| Compound | Theory | Remark | Valence band offset of In0.1875Al0.125Ga0.6875As0.375P0.625 with respect to GaAs [eV] |
|---|---|---|---|
| In0.1875Al0.125Ga0.6875As0.375P0.625/GaAs interface grown on GaAs(110) | ML-HSE06+SOC | this method failed a lab check | -0.31 |